a-Si0.68Ta0.22W0.1O2.21 by ML-r2SCAN+rVV10 (remark: a learned potential made the glass) → ΔE_form -2.88 eV atom⁻¹
Ni58P25Zr17 amorphous alloy by ML-DFT (r2SCAN) (remark: a learned potential made the glass) → ΔE_form -0.66 eV atom⁻¹
amorphous Ge16As10S67Te7 by ML-r2SCAN+rVV10 (remark: a learned potential made the glass) → ΔE_form -0.11 eV atom⁻¹
a-NbOxNy (N/(N+O) = 0.08) by ML-r2SCAN+rVV10 (remark: a learned potential made the glass) → ΔE_form -2.72 eV atom⁻¹